None of the values below was calculated or measured; each is a machine-learned estimate of what the named method would yield. Some random noise has been added.

For the Ge-on-Si substitution located at the Si(110)/LaIr2 (relaxed from COD 2310884) boundary (remark: an idealized interface), the interface segregation energy (referenced to the dopant inside the semiconductor, negative if the best interface site attracts it) at the ML-predicted r2SCAN level of theory is 0.00 eV.
Method: ML-predicted r2SCAN; property: minimum segregation energy (interface minus semiconductor interior, at the most favourable site); structure: Zn substituting for Si in the interfacial region of MoB (relaxed from COD 9008953)/SiGe(001) (remark: an idealized interface); value: -1.09 eV.
Our ML-predicted HSE06 estimate of the neutral-pair binding energy (positive when the pair is more stable than its separate neutral parts) for Ba at a site normally held by Te and Sb substituting for Mo in adjacent positions in the monolayer MoTe2 lattice is about 1.81 eV.
When the Pd(111)/CaO(110) (rock salt structure) interface with 1.2e15 atoms/cm² of S (remark: this method failed a lab check: a work of adhesion's change between two substrates) is treated with ML-predicted r2SCAN+rVV10, the relaxed separation work is about 1.1 J/m².
Note that the ML-predicted r2SCAN relaxed work of separation for an overlayer of Ca(111) on Al-ended 211 MAX-type Ti2AlC(0001) with 8.3e14 Mg atoms per square centimetre at the buried interface (remark: not checked against measurements) is 1.34 J/m².
Based on ML-predicted HSE06, the full dissociation energy (cost of separating the cluster into a vacancy and individual dopants, all neutral) for a complex of one vacancy and one Se and one S on adjoining lattice sites in germanium is estimated at about 4.4 eV.
The overall cluster binding energy (all species neutral, positive when more stable than the fully separated parts) for a monovacancy with two Bi and one As substituted in its first shell in germanium, according to ML-predicted HSE06, is 5.1 eV.
Question: For a single Cr interstitial placed at the V3Rh-on-SiGe(001) interface (remark: an idealized interface), what is the interface segregation energy in ML-predicted r2SCAN? Answer: about -3.77 eV.
The ML-predicted HSE06 functional places the interstitial trapping energy (energy before capture minus energy after, neutral charge states throughout) for the Sn2V cluster in Si (Fd-3m) with interstitial Mo attached at 2.12 eV.
The ML-predicted r2SCAN interfacial segregation energy (energy at the preferred interface site, taking the semiconductor interior as zero) for MoN on Si(110) with the Cl_i defect at the interface (remark: an idealized interface) is -2.9 eV.
Using ML-predicted r2SCAN, we find that the relaxed separation work for Cu(111) on AlF3(01-12) (rhombohedral trifluoride structure) with an amount of P equivalent to 0.62 ML where the two meet (remark: not checked against measurements) is 0.08 J/m².
We report the ML-predicted HSE06 total binding energy (neutral cluster relative to all its separate neutral parts, positive if bound) for a cluster of one B and one C substituted next to a vacancy in silicon as 1.28 eV.
For a vacancy whose nearest neighbours include three Sn and one B in germanium, we find the ML-predicted HSE06 total binding energy (energy released on assembling the neutral cluster from isolated neutral defects) to be 1.7 eV.
For the relaxed film-substrate work of separation for an overlayer of Sn(100) on 4H-type SiC(11-20) with 12.1 O atoms per square nanometre at the buried interface (remark: not checked against measurements), the ML-predicted r2SCAN value is 2.3 J/m².
Using ML-predicted HSE06, we find that the neutral-interstitial binding energy for an interstitial O atom held at a single Mg2V defect in silicon is 2.51 eV.
For an interface between Pd5B2 (relaxed from COD 1525620) and Ge(001) containing an interstitial Na atom (remark: an idealized interface), the bulk-to-interface transfer energy (dopant energy at the best interface site minus that in the semiconductor) expected from ML-predicted r2SCAN is about -1.9 eV.
Turning to a single Zn atom replacing Si at the interface between Rh and Si(001) (remark: an idealized interface), the ML-predicted r2SCAN interface segregation energy (referenced to the dopant inside the semiconductor, negative if the best interface site attracts it) amounts to -1.7 eV.
Within ML-predicted r2SCAN, the bulk-to-interface transfer energy (dopant energy at the best interface site minus that in the semiconductor) for an interface between RhGa and Si(001) containing Ga on a host lattice site (remark: an idealized interface) comes to -1.25 eV.
